Calculated results with some random noise added

[approximate HSE06 hybrid DFT] 4H-SiC (P63mc), interstitial C next to interstitial H: trap level E_t − E_v (1+/0) = 1.66 eV
[approximate HSE06 hybrid DFT] baddeleyite-type hafnia, (Va(Hf)–Ti(Hf)) defect complex (remark: Ti_Hf–v_Hf(-4) may not be converged; Ti_Hf–v_Hf can rearrange into a lower defect; v_Hf(-4) may not be converged): binding energy of the complex for Ti(Hf)⁰ + Va(Hf)⁴⁻ → (Ti(Hf)-Va(Hf))⁴⁻ (> 0 is attractive) = 0.33 eV
[approximate HSE06 hybrid DFT] α-aluminum oxide (R-3c), (La(Al)–C(O)) defect complex (remark: C_O–La_Al(+6) may not be converged; C_O–La_Al(+4) may not be converged; the host may rearrange around C_O–La_Al(+4); the host may rearrange around C_O–La_Al(+6)): trap level E_t − E_v (6+/4+) = 1.51 eV
[approximate HSE06 hybrid DFT] gallium(III) oxide (C2/m), Br(i) migration, β-phase, charge state +1: migration barrier along [0 1 0] = 0.11 eV
[approximate HSE06 hybrid DFT] w-aluminum nitride, (Hf(Al)–Ga(Al)) defect complex: binding energy of the complex for Ga(Al)⁰ + Hf(Al)⁰ → (Ga(Al)-Hf(Al))⁰ (> 0 is attractive) = 0.09 eV
[approximate HSE06 hybrid DFT] molybdenum disulphide (P6_3/mmc), Pt(i) migration, bulk 2H, charge state 0 (remark: r2SCAN's barrier changed by -0.10 eV from the smaller supercell to the larger, so it may not be converged in the cell's size): (0 0 1) in-plane migration barrier = 0.84 eV
[approximate HSE06 hybrid DFT] diamond cubic silicon (Fd-3m), (C(i)–N(Si)) defect complex: binding energy of the complex for N(Si)¹⁺ + C(i)⁰ → (N(Si)-C(i))¹⁺ (> 0 is attractive) = 2.84 eV
[approximate HSE06 hybrid DFT] zinc-blende SiGe, (H(i)–B(Ge)) defect complex, an ordered alloy: binding energy of the complex for neutral defects (> 0 is attractive) = 0.92 eV